Formula & Functional & Remark & per-atom formation energy [eV/atom] \\
\hline
germanium-silicon-arsenic-sulfur glass (20 at.% Ge, 5 at.% Si, 20 at.% As and 55 at.% S) & ML-r2SCAN+D3 & a learned potential made the glass & -0.22 \\